Estimated by a model fitted to DFT

Formula	Functional	Remark	Work of separation per unit area [J/m^2]
Pm-3m ScAl3(111) on Pm-3n W(100)	ML-estimated r2SCAN+rVV10	-	4.2
film of Dy2O2Te(103) [I4/mmm] on CaIn2P2(10-10) [P63/mmc]	ML-estimated r2SCAN+rVV10	-	0.7
Pmc21 InGaN2(100) [wurtzite (11-20)] on I-42d CuAlS2(101)	ML-estimated r2SCAN+rVV10	-	1.3
film of TiB(001) [Pnma] on Zn2SnO4(001) [Imma] [spinel (100)]	ML-estimated r2SCAN+rVV10	this method failed a lab check: work of separation	3.2
R-3m NaN3(01-12) on P63/mmc Mg3BN3(10-12)	ML-estimated r2SCAN+rVV10	-	0.7
P6/mmm YCu5(11-21) on I4/mcm CoSn2(110)	ML-estimated r2SCAN+rVV10	-	2.5
P63/mmc ScTe(10-13) on P63/mmc Re(10-10)	ML-estimated r2SCAN+rVV10	-	3
P21/m Ta2Se3(10-1) on R-3m CdCl2(0001)	ML-estimated r2SCAN+rVV10	this method failed a lab check: work of separation	0.2
Fddd Ag2SO4(001) on P-3m1 Pd3P2S8(0001)	ML-estimated r2SCAN+rVV10	-	0.3
film of HfO2(001) [P42/nmc] on MnO2(100) [P42/mnm]	ML-estimated r2SCAN+rVV10	-	1.9
film of MgAg(110) [Pm-3m] on HgF2(110) [Fm-3m]	ML-estimated r2SCAN+rVV10	this method failed a lab check: work of separation	3.8
film of Zr(0001) [P63/mmc] on K2O(110) [Fm-3m]	ML-estimated r2SCAN+rVV10	this method failed a lab check: work of separation	1.7